{"formula": "orthorhombic Ac3NbO7", "sg": "Pnma", "xc": "ML-r2SCAN", "remark": "without LO-TO splitting", "highest-frequency Γ mode without LO–TO splitting [cm^-1]": 796}
{"formula": "orthorhombic Cd(PF6)F", "sg": "Imma", "xc": "ML-r2SCAN", "remark": "without LO-TO splitting", "highest-frequency Γ mode without LO–TO splitting [cm^-1]": 925}
{"formula": "orthorhombic Ra3GaN3", "sg": "Cmce", "xc": "ML-r2SCAN", "remark": "without LO-TO splitting", "highest-frequency Γ mode without LO–TO splitting [cm^-1]": 573}
{"formula": "cubic Li3NbTe4", "sg": "P-43m", "xc": "ML-r2SCAN", "remark": "without LO-TO splitting", "highest-frequency Γ mode without LO–TO splitting [cm^-1]": 356}
{"formula": "monoclinic CaTa3AsH2O12", "sg": "P21/c", "xc": "ML-r2SCAN", "remark": "without LO-TO splitting", "highest-frequency Γ mode without LO–TO splitting [cm^-1]": 3454}
{"formula": "cubic CsZr3ZnSn4BiPd3", "sg": "I-43d", "xc": "ML-r2SCAN", "remark": "without LO-TO splitting", "highest-frequency Γ mode without LO–TO splitting [cm^-1]": 205}
{"formula": "rhombohedral TlCeTe2", "sg": "R-3m", "xc": "ML-r2SCAN+rVV10", "remark": "without LO-TO splitting", "highest-frequency Γ mode without LO–TO splitting [cm^-1]": 133}
{"formula": "triclinic La5Y3O12", "sg": "P1", "xc": "ML-r2SCAN", "remark": "without LO-TO splitting", "highest-frequency Γ mode without LO–TO splitting [cm^-1]": 546}
{"formula": "Na3InCl6", "sg": "P-31c", "xc": "ML-r2SCAN+rVV10", "remark": "without LO-TO splitting", "highest-frequency Γ mode without LO–TO splitting [cm^-1]": 290}
{"formula": "monoclinic Y11TaF36", "sg": "C2", "xc": "ML-r2SCAN", "remark": "without LO-TO splitting", "highest-frequency Γ mode without LO–TO splitting [cm^-1]": 557}
{"formula": "tetragonal CuAuS4", "sg": "P42/mmc", "xc": "ML-r2SCAN+U", "remark": "without LO-TO splitting", "highest-frequency Γ mode without LO–TO splitting [cm^-1]": 476}
{"formula": "Cs2Cu2ThS4", "sg": "C2/m", "xc": "ML-r2SCAN", "remark": "without LO-TO splitting", "highest-frequency Γ mode without LO–TO splitting [cm^-1]": 316}
{"formula": "hexagonal Tl6SnSe3O10", "sg": "P63/mmc", "xc": "ML-r2SCAN", "remark": "without LO-TO splitting", "highest-frequency Γ mode without LO–TO splitting [cm^-1]": 791}
{"formula": "Zn4CdS5", "sg": "P3m1", "xc": "ML-r2SCAN", "remark": "without LO-TO splitting", "highest-frequency Γ mode without LO–TO splitting [cm^-1]": 363}
{"formula": "monoclinic TlScS3", "sg": "P21/c", "xc": "ML-r2SCAN", "remark": "without LO-TO splitting", "highest-frequency Γ mode without LO–TO splitting [cm^-1]": 386}
{"formula": "monoclinic K2Li2PuS4", "sg": "C2/m", "xc": "ML-r2SCAN", "remark": "without LO-TO splitting", "highest-frequency Γ mode without LO–TO splitting [cm^-1]": 405}
{"formula": "orthorhombic Y3Fe2Ge7", "sg": "Pmc21", "xc": "ML-r2SCAN", "remark": "without LO-TO splitting", "highest-frequency Γ mode without LO–TO splitting [cm^-1]": 291}
{"formula": "orthorhombic TlTiVF6", "sg": "Imma", "xc": "ML-r2SCAN+U", "remark": "without LO-TO splitting", "highest-frequency Γ mode without LO–TO splitting [cm^-1]": 548}
{"formula": "triclinic Zr16AsO31", "sg": "P1", "xc": "ML-r2SCAN", "remark": "without LO-TO splitting", "highest-frequency Γ mode without LO–TO splitting [cm^-1]": 748}
{"formula": "monoclinic LiBaScGe2O7", "sg": "P21/m", "xc": "ML-r2SCAN", "remark": "without LO-TO splitting", "highest-frequency Γ mode without LO–TO splitting [cm^-1]": 858}
{"formula": "Cr3N3Te", "sg": "Cm", "xc": "ML-r2SCAN", "remark": "without LO-TO splitting", "highest-frequency Γ mode without LO–TO splitting [cm^-1]": 671}
{"formula": "cubic Mn2Sc2O7", "sg": "Fd-3m", "xc": "ML-r2SCAN+U", "remark": "without LO-TO splitting", "highest-frequency Γ mode without LO–TO splitting [cm^-1]": 764}
{"formula": "orthorhombic B3AsO6", "sg": "P212121", "xc": "ML-r2SCAN", "remark": "without LO-TO splitting", "highest-frequency Γ mode without LO–TO splitting [cm^-1]": 1609}
{"formula": "orthorhombic RhOF", "sg": "Pmn21", "xc": "ML-r2SCAN", "remark": "without LO-TO splitting", "highest-frequency Γ mode without LO–TO splitting [cm^-1]": 675}
{"formula": "Na3Cs2Cu3Ti4O12", "sg": "P-62m", "xc": "ML-r2SCAN+U", "remark": "without LO-TO splitting", "highest-frequency Γ mode without LO–TO splitting [cm^-1]": 786}
{"formula": "orthorhombic NdMgBTeO3", "sg": "Cmc21", "xc": "ML-r2SCAN", "remark": "without LO-TO splitting", "highest-frequency Γ mode without LO–TO splitting [cm^-1]": 1342}
{"formula": "orthorhombic Nb2Pt3S8", "sg": "Pbam", "xc": "ML-HSEsol", "remark": "without LO-TO splitting", "highest-frequency Γ mode without LO–TO splitting [cm^-1]": 420}
{"formula": "tetragonal ScCu5Se2O2", "sg": "P42/mnm", "xc": "ML-r2SCAN", "remark": "without LO-TO splitting", "highest-frequency Γ mode without LO–TO splitting [cm^-1]": 524}
{"formula": "monoclinic MgBaF3", "sg": "C2/m", "xc": "ML-r2SCAN+rVV10", "remark": "without LO-TO splitting", "highest-frequency Γ mode without LO–TO splitting [cm^-1]": 461}
{"formula": "Ba21Pt7Au2Se3S14", "sg": "P2/m", "xc": "ML-HSEsol", "remark": "without LO-TO splitting", "highest-frequency Γ mode without LO–TO splitting [cm^-1]": 256}
{"formula": "CaZnTeS", "sg": "P3m1", "xc": "ML-r2SCAN", "remark": "without LO-TO splitting", "highest-frequency Γ mode without LO–TO splitting [cm^-1]": 312}
{"formula": "monoclinic Cd3TeS2", "sg": "Cc", "xc": "ML-r2SCAN+rVV10", "remark": "without LO-TO splitting", "highest-frequency Γ mode without LO–TO splitting [cm^-1]": 280}